Estimated by a model fitted to DFT

Formula  Space group  System  Method  Result
zinc-blende GaAs  -  Si_Ga-N_i pair  ML-predicted HSE06  binding energy with the Fermi level at the valence band's top 0.11 eV
HfZrO4  Pc  Cu on Zr's site next to interstitial C, an ordered alloy  surrogate HSE06  binding energy for E_F pinned at the host's own trapped hole's level 1.37 eV
anatase TiO2  I41/amd  complex of Sn substituting for Ti and an extra, interstitial Fe atom  ML-HSE06  reaction energy gain for Sn_Ti(0) + Fe_i(+2) → Sn_Ti–Fe_i(+2) 0.01 eV
rhombohedral LaAlO3  -  complex of a Ga atom occupying a La site and a Mg_Al substitution  surrogate HSE06  energy gain upon Ga_La(+1) + Mg_Al(+1) → Ga_La–Mg_Al(+2) 0.74 eV
baddeleyite-type HfO2  -  Lu_Hf-Sn_Hf pair  ML-estimated HSE06  binding energy in the neutral charge state 0.15 eV
wurtzite GaN  P63mc  Sc_Ga substitutional defect next to Ag occupying one Ga site  ML-HSE06  energy gain upon Ag_Ga(0) + Sc_Ga(0) → Ag_Ga–Sc_Ga(0) 0.08 eV
rutile SnO2  P42/mnm  1NN complex of the Sr_Sn substitutional defect with a single F atom replacing O  surrogate HSE06  binding energy of the -1 complex 1.5 eV
m-ZrO2  -  La on Zr's site next to interstitial Fe  ML-HSE06  binding energy, neutral complex from neutral partners 3.46 eV